Surrogate-model predictions for known or invented materials

formula; symmetry; system; theory; remark; (1+/0) CTL above the VBM [eV]
BeZnGe2As4; I-4; Co on Zn's site; ML-r2SCAN with HSE06 band edges; further charges may be stable; 0.01